Estimates from a network trained on simulations for materials that may not exist (not simulated directly):

monoclinic Zn(IO3)2 (P21); ML-r2SCAN+rVV10; bulk modulus B0: 41.6 GPa
Bi2BaS4 (Pnma); ML-r2SCAN+rVV10; bulk modulus B0: 49.0 GPa
hexagonal Ca2NiAl3 (P63/mmc); ML-r2SCAN; bulk modulus B0: 69 GPa
monoclinic Ca4Yb8Co27Ir9 (C2); ML-r2SCAN; bulk modulus B0: 134 GPa
monoclinic TiNbO3N (C2/m); ML-r2SCAN+U; bulk modulus B0: 193 GPa
rhombohedral Ag2ZrTeO6 (R-3); ML-r2SCAN+rVV10; bulk modulus B0: 181 GPa
orthorhombic PtGe (Pnma); ML-r2SCAN; bulk modulus B0: 159 GPa
orthorhombic In4Cu2Sn2Pt3 (C2221); ML-r2SCAN; bulk modulus B0: 113 GPa
tetragonal Y2Co2Ag (P4/mbm); ML-r2SCAN+rVV10; bulk modulus B0: 82 GPa
rhombohedral Ba2IrGa6 (R-3m); ML-r2SCAN; bulk modulus B0: 61 GPa
orthorhombic Mg2In3As3Te2 (Imm2); ML-r2SCAN+rVV10; bulk modulus B0: 49.0 GPa
tetragonal BIrSiN (P4/nmm); ML-r2SCAN; bulk modulus B0: 245 GPa